Output of a DFT surrogate (not simulated directly)

We ran ML-r²SCAN+rVV10 on TiAl(101) deposited on TiN(001) (remark: this method failed a lab check) and found that its work of interfacial separation per unit area is 2.20 J m-2. We ran ML-r²SCAN+rVV10 on Pt(001) deposited on B-terminated NbB2(0001) (remark: this method failed a lab check) and found that its work of interfacial separation per unit area is 4.50 J m-2. We ran ML-r²SCAN+rVV10 on Ir(111) deposited on Ta3N5(110) (remark: this method failed a lab check) and found that its work of interfacial separation per unit area is 2.05 J m-2. When Sr(111) on Ti-ended PbTiO3(100) (tetragonal perovskite structure) is calculated with ML-r²SCAN+rVV10 (remark: this method failed a lab check), the work of interfacial separation per unit area is 1.89 J m-2. When W(110) deposited on W-terminated W2B(001) is calculated with ML-r²SCAN+rVV10 (remark: this method failed a lab check), the work of interfacial separation per unit area is 6.37 J m-2. We ran ML-r²SCAN+rVV10 on Co(0001) deposited on 4H-structured SiC(11−20) (remark: this method failed a lab check) and found that its work of interfacial separation per unit area is 3.19 J m-2. When Au(111) deposited on Ti5Si3(10−10) is calculated with ML-r²SCAN+rVV10 (remark: this method failed a lab check), the work of interfacial separation per unit area is 3.17 J m-2. We ran ML-r²SCAN+rVV10 on Ga(010) deposited on diamond-structured C(111) (remark: this method failed a lab check) and found that its work of interfacial separation per unit area is 0.82 J m-2.